Surrogate-model predictions

crystal & space group & case & theory & remark & result \\
\hline
tetragonal rutile SnO$_{2}$ & - & (C$_{\mathrm{O}}$ + Zr$_{\mathrm{Sn}}$) complex & ML-HSE06 hybrid DFT & shallow levels aren't counted & transition level above valence band (+2/-1) 2.7 eV \\
low quartz (SiO$_{2}$) & - & (B$_{\mathrm{Si}}$ + V$_{\mathrm{Si}}$) complex & ML-HSE06 hybrid DFT & shallow levels aren't counted & transition level above valence band (-4/-5) 6.28 eV \\
α-Al2O3 & R-3c & Na on Al's site next to Ti on Al's site & ML-estimated HSE06 hybrid DFT & shallow levels aren't counted & transition level above valence band (+1/0) 0.86 eV \\
monoclinic HfO2 & P21/c & P on Hf's site next to interstitial N & ML-HSE06 hybrid DFT & shallow levels aren't counted & transition level above valence band (+3/+2) 1.79 eV \\
cubic GaAs & - & (O$_{\mathrm{As}}$ + N$_{\mathrm{i}}$) complex & ML-estimated HSE06 hybrid DFT & shallow levels aren't counted & transition level above valence band (+1/0) 0.02 eV \\
diamond cubic Si & Fd-3m & I on Si's site next to N on Si's site & estimated HSE06 hybrid DFT & shallow levels aren't counted & transition level above valence band (+1/0) 0.98 eV \\
sinoite (Si$_{2}$N$_{2}$O) & - & (W$_{\mathrm{Si}}$ + Na$_{\mathrm{i}}$) complex & estimated HSE06 hybrid DFT & shallow levels aren't counted & transition level above valence band (+2/+1) 2.09 eV \\
monoclinic ZrO$_{2}$ & P2$_{1}$/c & (Ag$_{\mathrm{Zr}}$ + Ca$_{\mathrm{Zr}}$) complex & estimated HSE06 hybrid DFT & shallow levels aren't counted & transition level above valence band (0/-1) 0.86 eV \\
beta-Ga$_{2}$O$_{3}$ & C2/m & (Fe$_{\mathrm{Ga}}$ + Te$_{\mathrm{O}}$) complex & ML-HSE06 hybrid DFT & shallow levels aren't counted & transition level above valence band (+4/+2) 0.86 eV \\
molybdenite (MoS$_{2}$) & P6$_{3}$/mmc & (Cl$_{\mathrm{S}}$ + Y$_{\mathrm{Mo}}$) complex & estimated HSE06 hybrid DFT & shallow levels aren't counted & transition level above valence band (0/-1) 0.25 eV \\
monoclinic InGaZnO$_{4}$ & P2/m & (Mg$_{\mathrm{Zn}}$ + O$_{\mathrm{i}}$) complex, atomically ordered alloy & estimated HSE06 hybrid DFT & shallow levels aren't counted & transition level above valence band (+1/0) 0.68 eV \\
4H-SiC & - & (Mg$_{\mathrm{C}}$ + H$_{\mathrm{i}}$) complex & ML-HSE06 hybrid DFT & shallow levels aren't counted & transition level above valence band (+1/0) 1.07 eV \\
2H-WS$_{2}$ & P6$_{3}$/mmc & (Ca$_{\mathrm{W}}$ + V$_{\mathrm{W}}$) complex & surrogate HSE06 hybrid DFT & shallow levels aren't counted & transition level above valence band (-2/-3) 1.47 eV \\
h-BN & P63/mmc & Cd on B's site next to N on B's site & surrogate HSE06 hybrid DFT & shallow levels aren't counted & transition level above valence band (+1/0) 1.56 eV \\
α-CaF$_{2}$ & - & (C$_{\mathrm{F}}$ + P$_{\mathrm{F}}$) complex & estimated HSE06 hybrid DFT & shallow levels aren't counted & transition level above valence band (-2/-3) 7.37 eV \\
wurtzite AlN & P6$_{3}$mc & (K$_{\mathrm{Al}}$ + N$_{\mathrm{Al}}$) complex & surrogate HSE06 hybrid DFT & shallow levels aren't counted & transition level above valence band (-1/-2) 3.23 eV \\